{"formula": "La3PtPd2", "sg": "P4/mmm, No. 123", "xc": "ML-r²SCAN", "localized surface plasmon resonance quality factor −ε_1/ε_2 at 633 nm": 0.00}
{"formula": "Sr4Au3", "sg": "C2/m, No. 12", "xc": "ML-r²SCAN", "localized surface plasmon resonance quality factor −ε_1/ε_2 at 633 nm": 1.27}
{"formula": "La2Ga9Al", "sg": "P4/mmm", "xc": "ML-r²SCAN", "localized surface plasmon resonance quality factor −ε_1/ε_2 at 633 nm": 0.81}
{"formula": "Ca2Fe3Ga5", "sg": "Pc, No. 7", "xc": "ML-r²SCAN", "localized surface plasmon resonance quality factor −ε_1/ε_2 at 633 nm": 0.12}
{"formula": "CaBaMg", "sg": "I4mm, No. 107", "xc": "ML-r²SCAN", "localized surface plasmon resonance quality factor −ε_1/ε_2 at 633 nm": 0.99}
{"formula": "Y2CoGa3", "sg": "Cm, No. 8", "xc": "ML-r²SCAN", "localized surface plasmon resonance quality factor −ε_1/ε_2 at 633 nm": 0.03}
{"formula": "Al3Cu6IrPd2", "sg": "Pmn21, No. 31", "xc": "ML-r²SCAN", "localized surface plasmon resonance quality factor −ε_1/ε_2 at 633 nm": 0.46}
{"formula": "V4Mo3Ru", "sg": "P4/mmm, No. 123", "xc": "ML-r²SCAN", "localized surface plasmon resonance quality factor −ε_1/ε_2 at 633 nm": 0.06}
{"formula": "Sc2AgO", "sg": "Cmcm, No. 63", "xc": "ML-r²SCAN", "localized surface plasmon resonance quality factor −ε_1/ε_2 at 633 nm": 0.30}
{"formula": "NiPdCuAl", "sg": "F-43m, No. 216", "xc": "ML-r²SCAN", "localized surface plasmon resonance quality factor −ε_1/ε_2 at 633 nm": 0.38}
{"formula": "MgCoAg5", "sg": "P4/mmm, No. 123", "xc": "ML-r²SCAN", "localized surface plasmon resonance quality factor −ε_1/ε_2 at 633 nm": 1.16}
{"formula": "SrRh", "sg": "P63/mmc, No. 194", "xc": "ML-r²SCAN", "localized surface plasmon resonance quality factor −ε_1/ε_2 at 633 nm": 0.05}
{"formula": "Ca2Ru2As2N", "sg": "P3m1, No. 156", "xc": "ML-r²SCAN", "localized surface plasmon resonance quality factor −ε_1/ε_2 at 633 nm": 0.08}
{"formula": "BaPd4BiTe2", "sg": "P4/mmm", "xc": "ML-r²SCAN", "localized surface plasmon resonance quality factor −ε_1/ε_2 at 633 nm": 0.14}
{"formula": "La3CuGa3", "sg": "Imm2, No. 44", "xc": "ML-r²SCAN", "localized surface plasmon resonance quality factor −ε_1/ε_2 at 633 nm": 0.07}
{"formula": "Li4Zn3As", "sg": "R-3m, No. 166", "xc": "ML-r²SCAN", "localized surface plasmon resonance quality factor −ε_1/ε_2 at 633 nm": 0.17}
{"formula": "NbMnRh2", "sg": "Pmmn, No. 59", "xc": "ML-r²SCAN", "localized surface plasmon resonance quality factor −ε_1/ε_2 at 633 nm": 0.00}
{"formula": "Ni2Ge", "sg": "P63/mmc, No. 194", "xc": "ML-r²SCAN", "localized surface plasmon resonance quality factor −ε_1/ε_2 at 633 nm": 0.16}
{"formula": "Cu2Ge", "sg": "P4/nmm", "xc": "ML-r²SCAN", "localized surface plasmon resonance quality factor −ε_1/ε_2 at 633 nm": 1.66}
{"formula": "Al2ON", "sg": "C2/c, No. 15", "xc": "ML-r²SCAN", "localized surface plasmon resonance quality factor −ε_1/ε_2 at 633 nm": 1.25}
{"formula": "Cr2RuPt9", "sg": "P4/mmm, No. 123", "xc": "ML-r²SCAN", "localized surface plasmon resonance quality factor −ε_1/ε_2 at 633 nm": 0.44}
{"formula": "La24Zr2Ga6Au3", "sg": "Cmcm", "xc": "ML-r²SCAN", "localized surface plasmon resonance quality factor −ε_1/ε_2 at 633 nm": 0.40}
{"formula": "Ti2WB2", "sg": "P4/mbm", "xc": "ML-r²SCAN", "localized surface plasmon resonance quality factor −ε_1/ε_2 at 633 nm": 0.00}
{"formula": "Mg2Ru5AlP2", "sg": "P4/mbm, No. 127", "xc": "ML-r²SCAN", "localized surface plasmon resonance quality factor −ε_1/ε_2 at 633 nm": 0.00}